Estimated by a model fitted to DFT

{"formula": "Hf0.5Zr0.5O2 in hafnia's polar orthorhombic form, with Hf and Zr in alternate (001) planes", "case": "Cr interstitial next to an extra, interstitial H atom", "xc": "ML-estimated HSE06", "charge-conserving binding energy for Cr_i(-1) + H_i(-1) → Cr_i–H_i(-2) [eV]": 0.3}
{"formula": "quartz (SiO2)", "sg": "P3221", "case": "Be on Si's site next to interstitial O", "xc": "ML-estimated HSE06", "binding energy (positive if they attract) (Be_Si(-1) + O_i(0) → Be_Si–O_i(-1)) [eV]": 2.16}
{"formula": "ferroelectric orthorhombic HfO2", "case": "single W atom replacing Hf next to Sc occupying one Hf site", "xc": "ML-predicted HSE06", "binding energy for Sc_Hf(-1) + W_Hf(-4) → Sc_Hf–W_Hf(-5) [eV]": -0.41}
{"formula": "gallium nitride", "case": "complex of a Co interstitial defect and a vanadium interstitial defect", "xc": "ML-predicted HSE06 hybrid DFT", "binding energy E_b for Co(i)^+1 + vanadium(i)^0 ⇌ (Co(i)-vanadium(i))^+1 (positive = bound) [eV]": 0.75}
{"formula": "diamond", "case": "Be_C-O_i complex", "xc": "surrogate HSE06", "energy released by the reaction Be_C(0) + O_i(0) → Be_C–O_i(0) [eV]": 3.89}
{"formula": "wurtzite BeO", "sg": "P63mc", "case": "nearest-neighbor pair of an extra, interstitial F atom and an extra, interstitial Cu atom", "xc": "ML-predicted HSE06", "binding energy (positive if they attract) (Cu_i(+1) + F_i(-1) → Cu_i–F_i(0)) [eV]": 1.33}
{"formula": "diamond cubic Si", "case": "substitutional Pt on the Si sublattice next to interstitial Ni", "xc": "estimated HSE06", "E_B (neutral) [eV]": 0.53}
{"formula": "B3 AlAs", "case": "complex of the V_As defect and an interstitial Mn atom at nearest-neighbour separation", "xc": "ML-HSE06", "binding energy of the neutral pair [eV]": 2.11}
{"formula": "zinc-blende GaAs", "case": "As on Ga's site next to Sn on Ga's site", "xc": "surrogate HSE06", "neutral complex dissociation energy [eV]": 0.11}
{"formula": "quartz-type GeO2", "case": "F_i-N_i complex", "xc": "estimated HSE06", "binding energy of the pair in charge state -2 [eV]": -0.05}
{"formula": "bixbyite In2O3", "case": "Ge_In-La_In pair", "xc": "ML-HSE06", "fixed-charge binding energy for Ge_In(+1) + La_In(+1) → Ge_In–La_In(+2) [eV]": 0.11}
{"formula": "zinc-blende GaSb", "case": "Li interstitial next to a Li atom at an interstitial site", "xc": "estimated HSE06", "charge-neutral pair binding energy [eV]": 0.01}
{"formula": "cuprite Cu2O", "case": "S at a site normally held by O next to P at a site normally held by O", "xc": "surrogate HSE06", "binding energy (positive if they attract) (Fermi level at mid-gap) [eV]": 0.03}
{"formula": "4H-SiC", "case": "Mg_Si-Sc_C pair", "xc": "surrogate HSE06", "binding energy (positive if they attract) (between neutral defects) [eV]": 3.04}
{"formula": "wurtzite AlN", "case": "Zn_Al-Zr_Al complex", "xc": "ML-predicted HSE06", "stabilization energy of the pair in Zn_Al(-1) + Zr_Al(+1) → Zn_Al–Zr_Al(0) [eV]": 0.67}
{"formula": "crystalline InGaZnO4, with Ga and Zn ordered in rows", "case": "Al_In-Be_Zn pair", "xc": "ML-predicted HSE06", "association energy for Al_In(0) + Be_Zn(0) → Al_In–Be_Zn(0) [eV]": -0.05}
{"formula": "beta-Ga2O3", "case": "nearest-neighbor pair of Zn in place of one Ga atom and Si in place of one O atom", "xc": "surrogate HSE06", "fixed-charge binding energy (q = +1) [eV]": 1.29}
{"formula": "HfSiO4", "sg": "I41/amd", "case": "complex of Al substituting for Si and a Na_i interstitial", "xc": "ML-predicted HSE06", "association energy for Al_Si(-1) + Na_i(-1) → Al_Si–Na_i(-2) [eV]": -0.11}
{"formula": "monoclinic ZrO2", "sg": "P21/c", "case": "first-neighbour pair formed by Sc substituting for Zr and the O interstitial", "xc": "ML-predicted HSE06", "binding energy (positive if they attract) (Sc_Zr(-1) + O_i(+1) → Sc_Zr–O_i(0)) [eV]": 0.54}
{"formula": "tetragonal SrTiO3", "sg": "I4/mcm", "case": "Cd on the Ti sublattice as a nearest neighbour of the Sn_Ti substitutional defect", "xc": "ML-predicted HSE06", "reaction energy gain for Cd_Ti(0) + Sn_Ti(0) + h⁺ → Cd_Ti–Sn_Ti(+1) [eV]": 0.15}
{"formula": "rhombohedral LaAlO3", "sg": "R-3c", "case": "In_La-Na_Al complex", "xc": "ML-HSE06", "binding energy with the Fermi level at mid-gap [eV]": 0.39}
{"formula": "sinoite (Si2N2O)", "case": "first-neighbour pair formed by one Ge atom in place of a host Si atom and one S atom in place of a host O atom", "xc": "ML-predicted HSE06", "pair binding energy at total charge 0 [eV]": 0.52}
{"formula": "theta-Al2O3", "sg": "C2/m", "case": "interstitial fluorine beside scandium substituting for aluminum", "xc": "ML-estimated HSE06", "binding energy (positive if they attract) (Sc_Al(0) + F_i(+1) → Sc_Al–F_i(+1)) [eV]": 0.44}
{"formula": "h-BN", "sg": "P63/mmc", "case": "Cl at a site normally held by N with the O interstitial as its nearest neighbour", "xc": "ML-predicted HSE06", "binding energy of the pair in charge state +1 [eV]": 3.86}